Surrogate-model predictions for materials that may not exist (not first-principles results).

* NiPdTa$_2$ (space group Amm2): ML-r2SCAN absorption cross section per unit volume of a small sphere in water from 400 to 700 nm 12 μm²/μm³
* Ag$_2$Ni$_5$Ru (space group I4/mmm): ML-r2SCAN absorption cross section per unit volume of a small sphere in water from 400 to 700 nm 14 μm²/μm³
* Hg$_4$Pd$_5$Y (space group I4/mmm): ML-r2SCAN absorption cross section per unit volume of a small sphere in water from 400 to 700 nm 20 μm²/μm³
* Ca$_2$Ni$_3$Ru (space group P6$_3$/mmc): ML-r2SCAN absorption cross section per unit volume of a small sphere in water from 400 to 700 nm 17 μm²/μm³
* Ac$_3$Ag$_2$Ge$_3$In$_6$Pb$_3$ (space group Cmcm): ML-r2SCAN absorption cross section per unit volume of a small sphere in water from 400 to 700 nm 13 μm²/μm³
* CrMg$_4$Os (space group I4$_1$md): ML-r²SCAN+U absorption cross section per unit volume of a small sphere in water from 400 to 700 nm 13 μm²/μm³
* Ag1 Nb1 Se2 (space group P6_3/mmc, No. 194): ML-r2SCAN absorption cross section per unit volume of a small sphere in water from 400 to 700 nm 10 μm²/μm³
* Au$_5$PSn (space group P4/mmm): ML-r2SCAN absorption cross section per unit volume of a small sphere in water from 400 to 700 nm 15 μm²/μm³
* Bi$_2$Eu (space group Fm$\bar{3}$m): ML-r2SCAN absorption cross section per unit volume of a small sphere in water from 400 to 700 nm 21 μm²/μm³
* Ga$_4$Pd$_2$Y$_3$ (space group C2/m): ML-r2SCAN absorption cross section per unit volume of a small sphere in water from 400 to 700 nm 21 μm²/μm³
* InLa$_2$Rh (space group Pca2$_1$): ML-r2SCAN absorption cross section per unit volume of a small sphere in water from 400 to 700 nm 16 μm²/μm³
* Au$_{12}$Mo$_3$Ni$_4$Os (space group R3m): ML-r2SCAN absorption cross section per unit volume of a small sphere in water from 400 to 700 nm 14 μm²/μm³